Estimates for ideal, clean interfaces

According to ML-estimated r2SCAN+rVV10, a hcp Tl(10-11)/body-centered tetragonal In(001) stack has a work of separation of 0.89 J/m².
At the ML-estimated r2SCAN+rVV10 level, P213 ZrOS(110) on F-43m BeTe(110) shows a work of separation of 1.13 J/m².
At the ML-estimated r2SCAN+rVV10 level, an anti-ThCr2Si2-type Gd2BiO2(001)/cubic LaPd3(100) stack shows a work of separation of 3.23 J/m².
According to ML-estimated r2SCAN+rVV10, I4/mcm CuAl2(101) on Ibam SiS2(110) (remark: this method failed a lab check: work of separation) has a work of separation of 0.26 J/m².
At the ML-estimated r2SCAN+rVV10 level, Cmc21 Si2N2O(100) on C2/m As2Te3(100) shows a work of separation of 0.95 J/m².
At the ML-estimated r2SCAN+rVV10 level, Fd-3m Ge(110) on R-3 ZnSnF6(01-12) shows a work of separation of 0.59 J/m².
According to ML-estimated r2SCAN+rVV10, Sn(100) in contact with O-terminated delafossite-structured PtCoO2(01−11) (remark: this method has passed no lab check, and failed one on pairs that react) has a work of separation of 1.89 J/m².
At the ML-estimated r2SCAN+rVV10 level, a hexagonal Tb(10-10)/cubic ZrRu(100) stack shows a work of separation of 3.99 J/m².
At the ML-estimated r2SCAN+rVV10 level, an orthorhombic W2C(010)/bcc Ta(111) stack shows a work of separation of 6.01 J/m².
At the ML-estimated r2SCAN+rVV10 level, a rock-salt TbN(100)/trigonal CaMg2N2(10-11) stack shows a work of separation of 1.47 J/m².
At the ML-estimated r2SCAN+rVV10 level, an AlB2-type YSi2(10-11)/hexagonal Li3As(10-10) stack (remark: this method failed a lab check: work of separation) shows a work of separation of 0.78 J/m².
At the ML-estimated r2SCAN+rVV10 level, Fd-3m LaNi2(110) on Pm-3n Nb3Au(100) shows a work of separation of 3.41 J/m².